orthorhombic Ca₅MgPbO₈ (No. 71) by ML-hybrid DFT (HSE06) → estimated E_gap 3.31 eV
LiSrCrF6 (P-31c) by ML-r²SCAN+U and HSE06 → ε_s 6.28
(110)-oriented cubic magnesium phosphide surface (No. 224) by ML-DFT (r2SCAN) → surface energy 0.78 J m-2
monoclinic Pr₃Ge₂S₈Br (No. 15) by ML-DFT (r2SCAN) → electron effective mass 1.36 m0
cubic Ge(SeO₃)₂ (No. 205), Mn-on-Ge substitution by ML-r²SCAN with HSE06 band edges (remark: further charges may be stable) → transition level ε(0/1−) measured from the VBM 3.68 eV
film of RuAl(110) on CaWO₄(112) by ML-r²SCAN+rVV10 (remark: this method failed a lab check) → ideal work of separation 0.83 J m-2
HfRh in contact with a-SiO₂ by ML-DFT (r2SCAN) (remark: a learned potential made the glass) → unrelaxed interfacial separation energy per unit area 2.16 J m-2
(Ga₂O₃)₀.₆₅₃(HfO₂)₀.₁₉₈(ZrO₂)₀.₁₄₉ glass by ML-r²SCAN+rVV10 (remark: a learned potential made the glass) → density (d) 5.86 g/cc